# Predictions of a model fitted to DFT

Compound  Symmetry  Functional  Result
FrK2Ag3Bi2  R-3m, no. 166  ML-HSE06  optical dielectric constant 9
BaZrCl6  C2/c, no. 15  ML-HSE06  optical dielectric constant 3.2
PbSnO3  P4mm, no. 99  ML-HSE06  optical dielectric constant 4.8
YZn2MoO6  C2/c, no. 15  ML-r2SCAN  ε_elec from r2SCAN 5.0